* film of WRh₃ on InGaAs₂ (110): ML-r2SCAN interface energy 0.70 J/m²
* a-Ti₇₈Ca₁₃Sc₉: ML-r2SCAN (remark: a learned potential made the glass; the modulus is about 15% above a fully relaxed glass's) Young's modulus 59 GPa
* monoclinic Cu₂EuIn₂ (C2/m), (010) surface: ML-PBEsol work function 3.83 eV
* BaO (110) with a NiAl (110) overlayer: ML-r2SCAN+rVV10 with HSE06 band edges electron barrier 0.31 eV
* HgₓCd₁₋ₓSe (x = 0.375)–InₓAl₁₋ₓAs (x = 0.125) heterointerface on a (110) In₀.₅₅₃Ga₀.₄₄₇As substrate: ML-HSE06 + spin-orbit coupling (remark: this method failed a lab check) electron barrier from the first layer into the second 1.24 eV
* tetragonal AlGa₅Mg (P4/mmm), (001) surface: ML-r2SCAN+rVV10 surface energy 0.75 J/m2
* glassy Se₅₄Ag₃₄As₁₂: ML-r2SCAN+rVV10 (remark: a learned potential made the glass) density 6.23 g/cm³
* film of YZn₁₂ on diamond (111): ML-r2SCAN interface energy 3.31 J/m²
* Ag2InGaTe4 (I-4), N on Te's site: ML-DD-RSH-CAM (remark: further charges may be stable) transition level above valence band (0/-1) 0.02 eV
* glassy Sr₀.₅₃B₀.₄₁Si₀.₀₆O₀.₅₃N₀.₄₉: ML-r2SCAN+rVV10 (remark: a learned potential made the glass) density 3.78 g/cm³
* cubic LaTe (100)/orthorhombic SrCaGe (100): ML-r2SCAN+rVV10 with HSE06 band edges (remark: this method failed a lab check) electron barrier 0.33 eV
* film of monoclinic MgV₂O₆ (001) on orthorhombic Sr₂Ta₂O₇ (010): ML-r2SCAN+rVV10 with HSE06 band edges valence offset (film less substrate) 0.27 eV